Within ML-r2SCAN+rVV10, a tantalum(110)/YCuS₂(001) stack, lattice match 2 (remark: this method failed a lab check) is found to have an ideal work of separation of 2.14 J m⁻². Within ML-r²SCAN, HfNb4B6 (Cmmm) is found to have an incompressibility of 267 GPa.